Estimated by a model fitted to DFT

Q: What does ML-r2SCAN meta-GGA give for vanadium hopping between interstitial positions in tetragonal SnO (3+ charge state)?
A: The migration barrier is 1.03 eV.

Q: What does ML-r2SCAN give for the 0 state of vacancy-mediated Te_O (V_O partner) in Y2O3 (bixbyite)?
A: The migration barrier is 3.01 eV.

Q: What does surrogate HSE06 give for Co migration by the interstitial mechanism in SiC (space group P63mc) (4H, charge +2)?
A: The migration barrier is 2.43 eV.

Task: estimate the ML-r2SCAN result for migration of interstitial lanthanum in YF3 (space group Pnma) (orthorhombic, charge +3).
Answer: migration barrier 2.11 eV

Task: estimate the ML-r2SCAN result for interstitial As, q = 0 in Si (space group Fd-3m) (diamond-cubic).
Answer: long-range migration barrier 0.31 eV

Q: What does ML-predicted r2SCAN give for mobile interstitial Zr [+2] in La2O3 (space group P-3m1) (hexagonal)?
A: The migration energy is 1.86 eV.

Task: estimate the surrogate HSE06 result for Ag in interstitial configuration [-1] in HfSiO4 (zircon-type).
Answer: migration barrier 0.24 eV

Task: estimate the estimated r2SCAN result for mobile interstitial Pt in charge state +2 in AlN (wurtzite).
Answer: migration energy 1.6 eV

Q: What does surrogate r2SCAN give for C hopping via vacancies in ZnSe (space group F-43m) (zinc-blende, on Se's site, paired with a vacancy of Se, charge -2)?
A: The migration barrier is 2.34 eV.

Q: What does estimated r2SCAN give for Ca interstitial in charge state +2 in WSe2 (space group P63/mmc) (bulk 2H)?
A: The migration energy is 1.5 eV.

Q: What does ML-predicted r2SCAN give for interstitial Au in the -1 charge state in Ge (diamond-cubic)?
A: The migration barrier is 0.61 eV.

Task: estimate the ML-HSE06 result for the As interstitial in the -1 charge state in Cu2O (space group Pn-3m) (cuprite).
Answer: migration barrier 0.63 eV

Q: What does ML-r2SCAN give for Fe_int with charge +1 in GeO2 (space group P3121) (α-quartz)?
A: The kinetic barrier to long-range diffusion is 0.23 eV.

Task: estimate the ML-estimated r2SCAN result for Si migration by the interstitial mechanism in Al2O3 (space group R-3c) (corundum, charge +2).
Answer: migration energy 2.53 eV

Task: estimate the ML-r2SCAN result for C_int(+2) in β-Ga2O3.
Answer: diffusion barrier 1.28 eV

Q: What does surrogate r2SCAN give for the -1 state of B_int in CdTe (zinc-blende)?
A: The migration enthalpy is 0.77 eV.